Rough figures, taken from calculations and perturbed at random.

Turning to a CrP$_{2}$ contact on GaN(10$\bar{1}$0) (remark: this method failed its lab check), the approximate r²SCAN with HSE06 band edges Schottky barrier to the conduction band amounts to 0.96 eV.
For the double acceptor level (-/2-) below E$_{c}$ for a defect pair of a Mg-on-Ga substitution and an O-on-P substitution in 3C-gallium phosphide, the approximate HSE06 value is about 0.25 eV.
Within approximate PBE0, the binding energy of the complex for ($\mathrm{Ag_{Zn}}$–$\mathrm{F_{O}}$)$^{+}$ formed from $\mathrm{Ag_{Zn}}^{0}$ + $\mathrm{F_{O}}^{+}$ (positive means attraction) for Ag on Zn's site next to F on O's site in wurtzite ZnO (P63mc) comes to about 0.7 eV.
The value we adopt for the approximate r²SCAN+rVV10 with HSE06 band edges CBO (top layer − the bottom layer) of the CF/In2Se3-tet vdW heterojunction is -0.21 eV.
Within approximate PBE0, the binding energy of the complex for ($\mathrm{Ca_{La}}$–$\mathrm{Mg_{Al}}$)$^{2-}$ formed from $\mathrm{Ca_{La}}^{-}$ + $\mathrm{Mg_{Al}}^{-}$ (positive means attraction) for a defect pair of a Ca-on-La substitution and a Mg-on-Al substitution in rhombohedral LAO (R$\bar{3}$c) comes to about 0.0 eV.
